Surrogate-model predictions

[surrogate r2SCAN+rVV10] P-3c1 Mg4Nb2O9(0001) on top of C2/c ZnSiO3(100): work of separation = 1.93 J/m²
[surrogate r2SCAN+rVV10] P-1 In4Sn3O12(01-1) on top of P63/mmc MoTe2(0001): work of separation = 0.53 J/m²